All values below are estimates from a machine-learned model of what the named method would give, not calculations or measurements. Some random noise has been added.

The ML-HSE06 prediction for the complex binding energy (positive means attraction) for neutral pair from neutral constituents of a substitutional Cr dopant paired with a substitutional B dopant in germanium is about 0.3 eV.
The ML-r2SCAN value of the relaxed separation energy per unit area for the CuAu(101)/Ru-terminated RuSi(111) stack with 9.8 atoms of zirconium per square nanometre between the layers (remark: not checked against measurements) is 3.09 J m-2.
Here the binding energy Eb for neutral pair from neutral constituents (isolated defects minus complex) for Si on O's site next to Te on O's site in β-Ga2O3 (C2/m) is given by ML-HSE06 as -0.7 eV.
Property: pair binding energy for neutral defects (isolated defects minus complex); system: the O–Be complex (Oᵢ–Be_Si) in 3C-SiC; ML-HSE06 value: 1.60 eV.
The pair binding energy (positive = bound) for neutral defects obtained with ML-HSE06 for a defect pair of Al incorporated on the Ga sublattice and Hf incorporated on the Ga sublattice in zinc-blende gallium monoarsenide (#216) is 0.6 eV.
Estimated relaxed work of separation (impurity left on the energetically preferred surface) for the Ru(0001)/B-terminated HfB₂(0001) interface after the addition of chlorine at an areal density of 11.8 nm^-2 (remark: not checked against measurements) (ML-r2SCAN): 0.6 J m-2.
Entry for the CuAl/Si(001) heterointerface hosting one arsenic atom in place of a host Si atom (remark: an idealized interface): ML-r2SCAN energy of segregation (dopant at the optimal interface site minus dopant in the semiconductor) = -1.06 eV.
The relaxed separation work obtained with ML-r2SCAN for an interface holding a sheet density of 9.4e14 hydrogen atoms per cm² between Ag(001) and Ru-terminated RuSi(111) (remark: not checked against measurements) is 1.7 J m-2.
Going by ML-HSE06, the E<sub>bind</sub> (neutral defects, energy cost of separating the pair) for N<sub>S</sub>–Al<sub>i</sub> in zinc blende ZnS should be 4.8 eV.
